{"compound": "ML phosphorene on a Rh(100) electrode", "method": "ML-r2SCAN+rVV10", "unrelaxed work of separation [J/m²]": 4.76}
{"compound": "Ba₀.₅Pb₀.₅HfO₃/SrHfO₃ heterostructure (substrate: Ba₀.₅Pb₀.₅Hf₀.₇₅Sn₀.₂₅O₃(001))", "method": "an ML model of a dielectric-dependent hybrid+SOC", "remark": "this method failed a lab check", "hole barrier from the first layer into the second [eV]": 0.82}
{"compound": "F-43m InSb(100)/Fm-3m BaSe(100) junction", "method": "ML-r2SCAN+rVV10", "remark": "this method failed a lab check", "work of separation [J/m²]": 0.50}
{"compound": "Ti dissolved in Cu at 700 K", "method": "ML-r²SCAN", "free energy of segregation to grain boundaries [eV]": -0.43}
{"compound": "Zn14Ga12Fe3B3Ru12", "space_group": "P4/mmm", "method": "ML-r²SCAN", "shear modulus [GPa]": 81}
{"compound": "SiBCaOxNy glass (Si:B:Ca = 59:22:19, O:N = 69:31)", "method": "ML-r2SCAN with HSE06's shift", "remark": "a learned potential made the glass; this method failed a lab check", "estimated Tauc gap [eV]": 5.46}
{"compound": "(10-1) C₁₁H₁₉NO₅ surface", "space_group": "P2₁", "system": "from the bulk band edges", "method": "ML-r²SCAN", "ionization potential [eV]": 5.87}
{"compound": "(100) Cu1 Sc3 surface", "space_group": "Pnma", "method": "ML-r²SCAN", "surface energy [J/m2]": 1.48}
{"compound": "Hg0.1875Zn0.8125S0.9375Se0.0625/MgS on GaAs(001)", "method": "ML-HSE06+SOC", "remark": "this method failed a lab check", "electron barrier from the first layer into the second [eV]": 1.01}
{"compound": "P4/mmm MnPt(001)/R-3c LaAlO₃(01-12) junction", "method": "ML-r2SCAN+rVV10", "remark": "this method failed a lab check", "work of separation [J/m²]": 1.63}
{"compound": "ML BiOI on a ZrSiTe electrode", "method": "ML-r2SCAN+rVV10 with HSE06 band edges", "remark": "this method failed a lab check", "electron barrier [eV]": 0.10}
{"compound": "amorphous Sn54In31Co15 oxide", "method": "ML-r2SCAN+rVV10", "remark": "a learned potential made the glass", "Young's modulus [GPa]": 119}
{"compound": "Ag2 Al3 Sr1", "space_group": "P6/mmm", "method": "ML-r²SCAN", "estimated band gap [eV]": 0.00}
{"compound": "AuCu/Si(001), with Pt segregated at the interface", "method": "ML-r²SCAN", "interface energy [J/m²]": 0.32}
{"compound": "Fm-3m Cu(110) on C2/c LiTa3O8(110)", "method": "ML-r2SCAN+rVV10", "remark": "this method failed a lab check", "work of separation [J/m²]": 0.92}
{"compound": "Ti₀.₇₈Sn₀.₂₂O₂ glass", "method": "ML-r2SCAN+rVV10", "remark": "a learned potential made the glass", "Young's modulus [GPa]": 124}